Surrogate-model predictions

- monoclinic Ga$_2$O$_3$, iron–chlorine defect pair ($\mathrm{Fe_{Ga}}$–$\mathrm{Cl_{i}}$): ML-estimated DFT-HSE06 (remark: shallow levels aren't counted) acceptor level (0/−1) above E$_v$ 3.55 eV